Estimates from a network trained on simulations for possibly hypothetical materials (not simulated directly).

When Hg$_{3}$MgPt$_{3}$Se$_{16}$Zn (R$\bar{3}$m) is calculated with ML-r²SCAN+rVV10, the Debye temperature θ$_{D}$ is 187 K.

We ran ML-r2SCAN on Co$_{4}$SnTi (F$\bar{4}$3m) and found that its Debye temperature θ$_{D}$ is 333 K.

We ran ML-r2SCAN on CrO$_{3}$S$_{6}$TaY$_{4}$ (Cm) and found that its Debye temperature θ$_{D}$ is 371 K.

When InPt$_{4}$Sc (F$\bar{4}$3m) is calculated with ML-r2SCAN, the Debye temperature θ$_{D}$ is 257 K.

When Al$_{2}$Co$_{3}$H$_{9}$Nb$_{2}$ (R3m) is calculated with ML-r2SCAN, the Debye temperature θ$_{D}$ is 565 K.

We ran ML-r2SCAN on Nb2V2Ge6Ir7 (C2/m) and found that its Debye temperature θ$_{D}$ is 356 K.

We ran ML-r2SCAN on Ir$_{3}$Sc$_{8}$Zr (R3m) and found that its Debye temperature θ$_{D}$ is 259 K.

We ran ML-r2SCAN on La$_{2}$Mg$_{6}$Pd$_{5}$Si$_{3}$ (R3m) and found that its Debye temperature θ$_{D}$ is 326 K.

We ran ML-r2SCAN on Dy$_{2}$Mg$_{2}$Zn (C2/c) and found that its Debye temperature θ$_{D}$ is 223 K.

We ran ML-r2SCAN on Ga$_{3}$Ni$_{2}$PtSc$_{3}$ (P$\bar{6}$2m) and found that its Debye temperature θ$_{D}$ is 320 K.

When Ge$_{4}$La$_{2}$PdZn$_{3}$ (P$\bar{4}$m2) is calculated with ML-r2SCAN, the Debye temperature θ$_{D}$ is 268 K.

We ran ML-r2SCAN on AlC$_{2}$SnSr$_{4}$ (Amm2) and found that its Debye temperature θ$_{D}$ is 260 K.